Estimates, from a fitted model

# ML-estimated second-order elastic constant C13 [GPa]; ML-estimated volume per atom [Å³]
Mg0.9Mn0.1O2H2 is 12.2 8.17
Zr0.3Al0.7 is 55 17.55
Ti6N is 75 15.36
SrMg(CO3)2 is 55 11.31
TbNaO2 is 41.4 14.04
ZrSi3 is 78 16.29